Estimated by a model fitted to DFT

LaCu$_{2}$ (10$\bar{1}$1) deposited on Ti (0001) by ML-r2SCAN+rVV10 → interfacial work of separation 2.9 J/m2
ScPt$_{3}$ (100) deposited on CaS (100) by ML-r2SCAN+rVV10 (remark: this method failed a lab check: work of separation) → interfacial work of separation 1.6 J/m2
P42/mnm ZnF2(100) on P-3m1 Tm2O2S(0001) by ML-r2SCAN+rVV10 → interfacial work of separation 1.2 J/m2
Pd$_{3}$S (110) deposited on Rh$_{2}$O$_{3}$ (100) by ML-r2SCAN+rVV10 (remark: this method failed a lab check: work of separation) → interfacial work of separation 1.9 J/m2